This document contains no calculations or measurements, only machine-learned estimates of what each named method would give. Some random noise has been added.

Within the ML-DFT-r2SCAN approximation, the bulk-to-interface transfer energy (dopant energy at the best interface site minus that in the semiconductor) for substitutional In at the buried interface of YGe (CrB type)-covered Si(110) (remark: an idealized interface) takes the value -1.1 eV.
For the interface segregation energy for Eu on Si(100) with an interstitial Au atom at the interface (remark: an idealized interface), the ML-DFT-r2SCAN value is -6.45 eV.
The entry for the Pd interstitial at the plane of contact between Sb and Ge(100) (remark: an idealized interface) records the ML-DFT-r2SCAN interface segregation energy (lowest-energy interface site minus semiconductor bulk site) as -1.0 eV.
The predicted interfacial dopant segregation energy for Se substituting for Si at the junction of a-Ta0.7La0.3O2.2 and Si(100) (remark: an idealized interface; a learned potential made the glass), using ML-DFT-r2SCAN, is about -1.0 eV.
Property: dopant segregation energy; system: Ga on the Si sublattice at the junction of ScZn and Si(100) (remark: an idealized interface); ML-DFT-r2SCAN value: about -1.4 eV.
With ML-DFT-r2SCAN, the segregation energy (best interface site versus semiconductor bulk, negative values favour pile-up) for the Co_i defect at the TiCr2/Si(111) interface (remark: an idealized interface) is -2.4 eV.
Within ML-DFT-r2SCAN, the dopant segregation energy for an interface between VP4 (relaxed from COD 1536132) and SiGe(100) containing interstitial N (remark: an idealized interface) comes to -1.4 eV.
Using ML-DFT-r2SCAN, we find that the interfacial segregation energy for an interstitial Ta atom at the buried interface of Sr5Ge3 (relaxed from COD 8101451)-covered Ge(110) (remark: an idealized interface) is -2.4 eV.
The value we adopt for the ML-DFT-r2SCAN segregation energy per dopant atom of interstitial Ta located at the Si(111)/LaGe boundary (remark: an idealized interface) is about -1.9 eV.
We consider Be occupying one Si site at the PdGe/Si(100) interface (remark: an idealized interface), for which the ML-DFT-r2SCAN solute segregation energy (energy with the dopant at its preferred interface site less that with it in the semiconductor) is about -0.82 eV.
For a system consisting of Sn on the Si sublattice at the interface of Li (bcc) on Si(111) (remark: an idealized interface), the ML-DFT-r2SCAN interfacial segregation energy is about -0.3 eV.
We consider Zn at an interstitial site at the boundary between Si(100) and a film of Ni3Ge (Cu3Au type) (remark: an idealized interface), for which the ML-DFT-r2SCAN dopant segregation energy (positive if the dopant prefers the semiconductor interior to every interface site) is about -1.4 eV.
For the interface segregation energy of Al at a site normally held by Si at the interface between PtZn and Si(100) (remark: an idealized interface), ML-DFT-r2SCAN yields -1.86 eV.
Note on an interface between YSn3 and SiGe(100) containing Cl at an interstitial site (remark: an idealized interface): segregation energy per atom (most stable interface position minus a position inside the semiconductor) with ML-DFT-r2SCAN is -4.47 eV.
For a single Ru interstitial at the interface of Ge(110) with an overlayer of Gd3Si5 (AlB2 type with ordered vacancies) (remark: an idealized interface), the ML-DFT-r2SCAN segregation energy (best interface site versus semiconductor bulk, negative values favour pile-up) is -5.0 eV.
For the Mg (hcp)/Si(100) interface with a substitutional As atom (remark: an idealized interface), ML-DFT-r2SCAN gives the segregation energy (best interface site versus semiconductor bulk, negative values favour pile-up) as -0.5 eV.
The segregation energy (minimum dopant energy over interface sites minus its energy within the semiconductor) for substitutional Se at the Hf5Si3/SiGe(110) interface (remark: an idealized interface), according to ML-DFT-r2SCAN, is -2.98 eV.
Using ML-DFT-r2SCAN, we find that the segregation energy per atom (most stable interface position minus a position inside the semiconductor) for an interface between YIn and Si(111) containing F at an interstitial site (remark: an idealized interface) is -3.22 eV.
